Estimates for ideal, clean interfaces

HfC (100) (Fm-3m) on a K (100) (Im-3m) substrate was studied in surrogate r2SCAN+rVV10, where its ideal work of separation (W_sep) equals 0.6 J/m2.
Within surrogate r2SCAN+rVV10, MoB2 (10-14) (R-3m) on an Ag3Sn (100) (Pmmn) substrate is found to have an ideal work of separation (W_sep) of 2.2 J/m2.
Within surrogate r2SCAN+rVV10, NdS (100) (Fm-3m) on a BaCu2O2 (001) (I4_1/amd) substrate (remark: this method failed a lab check: work of separation) is found to have an ideal work of separation (W_sep) of 1.7 J/m2.
Within surrogate r2SCAN+rVV10, Ti2N (110) (P4_2/mnm) on a Sr (0001) (P6_3/mmc) substrate is found to have an ideal work of separation (W_sep) of 1.6 J/m2.
Ti2C (100) (Fd-3m) on a MgSe (100) (Fm-3m) substrate was studied in surrogate r2SCAN+rVV10 (remark: this method failed a lab check: work of separation), where its ideal work of separation (W_sep) equals 1.2 J/m2.
Within surrogate r2SCAN+rVV10, CuAl (001) (C2/m) on a PaIr3 (100) (Pm-3m) substrate is found to have an ideal work of separation (W_sep) of 5.6 J/m2.
NiAl (110) on top of B-type pentoxide-type Nb2O5 (100) was studied in surrogate r2SCAN+rVV10 (remark: this method failed a lab check: a work of adhesion's change between two substrates), where its separation work equals 1 J/m2.
Within surrogate r2SCAN+rVV10, ZrSi (001) (Cmcm) on a CaZn2As2 (0001) (P-3m1) substrate (remark: this method failed a lab check: work of separation) is found to have an ideal work of separation (W_sep) of 1.7 J/m2.
TaAs (001) (I4_1md) on a SrF2 (110) (Fm-3m) substrate was studied in surrogate r2SCAN+rVV10 (remark: this method failed a lab check: work of separation), where its ideal work of separation (W_sep) equals 0.6 J/m2.
Within surrogate r2SCAN+rVV10, LaCu2 (10-10) (P6/mmm) on a Li2O (111) (Fm-3m) substrate (remark: this method failed a lab check: work of separation) is found to have an ideal work of separation (W_sep) of 0.8 J/m2.
I4/mmm In(110) on I4/mcm Nb5Si3(110) was studied in surrogate r2SCAN+rVV10, where its ideal work of separation (W_sep) equals 2.7 J/m2.
Within surrogate r2SCAN+rVV10, GaSe (0001) (P-6m2) on a La3TaO7 (110) (Cmcm) substrate is found to have an ideal work of separation (W_sep) of 0.3 J/m2.